Machine-learning estimates, not calculations

* MgAu(110)/Cu2CdGeSe4(001) interface: ML-estimated r2SCAN+rVV10 (remark: this method failed a lab check: work of separation) ideal work of separation (W_sep) 0.88 J/m^2
* PbF2(111)/V2MoO8(010) interface: ML-estimated r2SCAN+rVV10 ideal work of separation (W_sep) 0.86 J/m^2
* Pd(001) on Mg-ended KMgF3(001) (cubic perovskite structure): ML-estimated r2SCAN+rVV10 (remark: this method failed a lab check: a work of adhesion's change between two substrates) separation work 0.61 J/m^2
* hexagonal C(0001)/LaPd3(111) interface: ML-estimated r2SCAN+rVV10 ideal work of separation (W_sep) 0.77 J/m^2
* TaSi2(10-10)/TaC(100) interface: ML-estimated r2SCAN+rVV10 ideal work of separation (W_sep) 2.58 J/m^2
* Fe(110)/CuAl(10-1) interface: ML-estimated r2SCAN+rVV10 ideal work of separation (W_sep) 3.37 J/m^2
* TmAu(111)/Co2AlSi2(0001) interface: ML-estimated r2SCAN+rVV10 ideal work of separation (W_sep) 2.87 J/m^2
* NbPd3(101)/ZnWO4(110) interface: ML-estimated r2SCAN+rVV10 (remark: this method failed a lab check: work of separation) ideal work of separation (W_sep) 2.83 J/m^2
* P42/mnm ZnSb2O6(100) on Cmc21 Si2N2O(010): ML-estimated r2SCAN+rVV10 ideal work of separation (W_sep) 3.24 J/m^2
* VTc(110)/tetragonal PbTiO3(100) interface: ML-estimated r2SCAN+rVV10 (remark: this method failed a lab check: work of separation) ideal work of separation (W_sep) 2.37 J/m^2
* IrO2(101)/PtSi(011) interface: ML-estimated r2SCAN+rVV10 ideal work of separation (W_sep) 2.9 J/m^2
* NbSb2(20-1)/As(0001) interface: ML-estimated r2SCAN+rVV10 ideal work of separation (W_sep) 0.59 J/m^2
* ZnO(10-10)/Li2PdO2(001) interface: ML-estimated r2SCAN+rVV10 ideal work of separation (W_sep) 0.93 J/m^2
* Ru(10-11)/RuO2(100) interface: ML-estimated r2SCAN+rVV10 ideal work of separation (W_sep) 3.06 J/m^2
* Tc(10-10)/Co2MnSi(111) interface: ML-estimated r2SCAN+rVV10 ideal work of separation (W_sep) 4.75 J/m^2
* NbGe2(0001)/ThSe(100) interface: ML-estimated r2SCAN+rVV10 ideal work of separation (W_sep) 2.07 J/m^2
* P63/mmc Ti3SiC2(10-12) on P-3m1 MgCl2(0001): ML-estimated r2SCAN+rVV10 (remark: this method failed a lab check: work of separation) ideal work of separation (W_sep) 0.35 J/m^2
* Pd3Sn(100)/CuScO2(11-22) interface: ML-estimated r2SCAN+rVV10 (remark: this method failed a lab check: work of separation) ideal work of separation (W_sep) 1.84 J/m^2
* Im-3m K(100) on Fm-3m ZrN(100): ML-estimated r2SCAN+rVV10 ideal work of separation (W_sep) 0.41 J/m^2
* I4/mcm Zr2Si(101) on P63/mmc Ti2AlN(0001): ML-estimated r2SCAN+rVV10 ideal work of separation (W_sep) 3.71 J/m^2
* R-3m TlBiS2(01-12) on P21/c Ba2Bi2O5(100): ML-estimated r2SCAN+rVV10 ideal work of separation (W_sep) 0.75 J/m^2
* HoMg(110)/OsAl2(101) interface: ML-estimated r2SCAN+rVV10 (remark: this method failed a lab check: work of separation) ideal work of separation (W_sep) 2.99 J/m^2
* Ta2Si(211)/RuB2(001) interface: ML-estimated r2SCAN+rVV10 ideal work of separation (W_sep) 4.55 J/m^2
* Gd2BiO2(001)/Fe4N(100) interface: ML-estimated r2SCAN+rVV10 ideal work of separation (W_sep) 3.18 J/m^2